Estimated by a model fitted to DFT

According to surrogate r2SCAN+rVV10, rhombohedral Pd20Te7(11-20) on top of α-W(111) has a W_sep of 4 J/m^2. According to surrogate r2SCAN+rVV10, hexagonal NiAs(10-10) on top of orthorhombic Pd7Se4(010) has a W_sep of 1.9 J/m^2. At the surrogate r2SCAN+rVV10 level, Pnma ZrGe(001) on C2/c NdNbO4(22-1) (remark: this method failed a lab check: work of separation) shows a W_sep of 1.5 J/m^2. At the surrogate r2SCAN+rVV10 level, face-centered cubic Ag(110) on top of cubic AlSb(110) (remark: this method failed a lab check: work of separation) shows a W_sep of 1.1 J/m^2. According to surrogate r2SCAN+rVV10, hexagonal Hf5Ge3(10-10) on top of cubic V3Si(110) has a W_sep of 4.3 J/m^2. At the surrogate r2SCAN+rVV10 level, Mn5Si3-type Y5Si3(0001) on top of hexagonal Zr3Al3C5(0001) shows a W_sep of 2.3 J/m^2. According to surrogate r2SCAN+rVV10, cubic YZn(100) on top of triclinic HfZrO4(101) [baddeleyite (-101)] (remark: this method failed a lab check: work of separation) has a W_sep of 1.8 J/m^2. At the surrogate r2SCAN+rVV10 level, I41md TaAs(101) on Fd-3m LiZn(110) shows a W_sep of 2.3 J/m^2. At the surrogate r2SCAN+rVV10 level, P6/mmm ThNi2(0001) on P2/c GdTaO4(010) (remark: this method failed a lab check: work of separation) shows a W_sep of 1.8 J/m^2. According to surrogate r2SCAN+rVV10, cubic CaF2(111) on top of cubic Ca3BiN(110) has a W_sep of 0.6 J/m^2. At the surrogate r2SCAN+rVV10 level, hexagonal TaB2(10-12) on top of orthorhombic YGe3(010) shows a W_sep of 3.3 J/m^2. At the surrogate r2SCAN+rVV10 level, 4H-CdBr2(0001) on top of cubic GaN(111)A shows a W_sep of 0.9 J/m^2. At the surrogate r2SCAN+rVV10 level, hexagonal Zn(0001) on top of hexagonal La10Si8O3(10-10) shows a W_sep of 1.7 J/m^2. According to surrogate r2SCAN+rVV10, β-Mn-type Mo3Al2C(100) on top of trigonal Zr5Te6(11-20) has a W_sep of 3.2 J/m^2. According to surrogate r2SCAN+rVV10, monoclinic TaTe2(20-1) on top of tetragonal WO3(001) (remark: this method failed a lab check: work of separation) has a W_sep of 0.2 J/m^2.